ML-HSE06 with spin–orbit coupling gives the junction between InAs and GaAs$_{1-x}$P$_{x}$ (x = 0.875), pseudomorphic on In$_{0.0625}$Ga$_{0.9375}$As(110) (remark: this method failed a lab check) a valence-band offset (InAs minus GaAs$_{0.125}$P$_{0.875}$) of 0.7 eV.
ML-HSE06 with spin–orbit coupling predicts that the junction between Ge and Si$_{1-x}$Ge$_{x}$ (x = 0.28125), pseudomorphic on InP(110) (remark: this method failed a lab check) has a valence-band offset (Ge minus Si$_{0.71875}$Ge$_{0.28125}$) of 0.4 eV.
ML-HSE06 with spin–orbit coupling gives In0.375Ga0.625As/Al0.625Ga0.375Sb on GaSb(001) (remark: this method failed a lab check) a valence-band offset (In$_{0.375}$Ga$_{0.625}$As minus Al$_{0.625}$Ga$_{0.375}$Sb) of -0.1 eV.
ML-HSE06 with spin–orbit coupling predicts that the junction between In$_{0.125}$Ga$_{0.875}$As$_{0.125}$Sb$_{0.875}$ and Al$_{x}$Ga$_{1-x}$As (x = 0.8125), pseudomorphic on GaAs(001) (remark: this method failed a lab check) has a valence-band offset (In$_{0.125}$Ga$_{0.875}$As$_{0.125}$Sb$_{0.875}$ minus Al$_{0.8125}$Ga$_{0.1875}$As) of 1.6 eV.
ML-HSE06 with spin–orbit coupling predicts that the junction between Al$_{x}$Ga$_{1-x}$P (x = 0.8125) and InAs$_{1-x}$P$_{x}$ (x = 0.375), pseudomorphic on InP(001) (remark: this method failed a lab check) has a valence-band offset (Al$_{0.8125}$Ga$_{0.1875}$P minus InAs$_{0.625}$P$_{0.375}$) of -0.4 eV.
ML-HSE06 with spin–orbit coupling gives the junction between In$_{x}$Ga$_{1-x}$P (x = 0.625) and In$_{0.875}$Ga$_{0.125}$As$_{0.4375}$P$_{0.5625}$, pseudomorphic on GaAs(001) (remark: this method failed a lab check) a valence-band offset (In$_{0.625}$Ga$_{0.375}$P minus In$_{0.875}$Ga$_{0.125}$As$_{0.4375}$P$_{0.5625}$) of -0.4 eV.
ML-HSE06 with spin–orbit coupling gives the junction between In$_{x}$Al$_{1-x}$N (x = 0.3125) and Al$_{x}$Ga$_{1-x}$N (x = 0.0625), pseudomorphic on GaN(0001) (remark: this method failed a lab check) a valence-band offset (In$_{0.3125}$Al$_{0.6875}$N minus Al$_{0.0625}$Ga$_{0.9375}$N) of 0.1 eV.
ML-HSE06 with spin–orbit coupling predicts that the junction between GaAs$_{1-x}$Sb$_{x}$ (x = 0.625) and Cd$_{0.5625}$Mg$_{0.4375}$S$_{0.0625}$Se$_{0.9375}$, pseudomorphic on InP(001) (remark: this method failed a lab check) has a valence-band offset (GaAs$_{0.375}$Sb$_{0.625}$ minus Cd$_{0.5625}$Mg$_{0.4375}$S$_{0.0625}$Se$_{0.9375}$) of 1.7 eV.
ML-HSE06 with spin–orbit coupling gives the junction between AlP and InAs$_{1-x}$Sb$_{x}$ (x = 0.0625), pseudomorphic on InAs(001) (remark: this method failed a lab check) a valence-band offset (AlP minus InAs$_{0.9375}$Sb$_{0.0625}$) of -0.5 eV.
ML-HSE06 with spin–orbit coupling predicts that the junction between In$_{x}$Ga$_{1-x}$As (x = 0.75) and AlP$_{1-x}$Sb$_{x}$ (x = 0.75), pseudomorphic on In$_{0.49}$Ga$_{0.51}$As(001) (remark: this method failed a lab check) has a valence-band offset (In$_{0.75}$Ga$_{0.25}$As minus AlP$_{0.25}$Sb$_{0.75}$) of -0.1 eV.
ML-HSE06 with spin–orbit coupling predicts that the junction between Ge and Al$_{x}$Ga$_{1-x}$As (x = 0.1875), pseudomorphic on Si$_{0.375}$Ge$_{0.625}$(001) (remark: this method failed a lab check) has a valence-band offset (Ge minus Al$_{0.1875}$Ga$_{0.8125}$As) of 0.7 eV.
ML-HSE06 with spin–orbit coupling gives the junction between ZnO and Mg$_{0.25}$Cd$_{0.125}$Zn$_{0.625}$O, pseudomorphic on In$_{0.3125}$Ga$_{0.6875}$N(0001) (remark: this method failed a lab check) a valence-band offset (ZnO minus Mg$_{0.25}$Cd$_{0.125}$Zn$_{0.625}$O) of 0.2 eV.